Machine-learning estimates, not calculations

Q: What does ML-r2SCAN give for Ca(i) in the +2 charge state in 3C-SiC?
A: The kinetic barrier to long-range diffusion is 2.18 eV.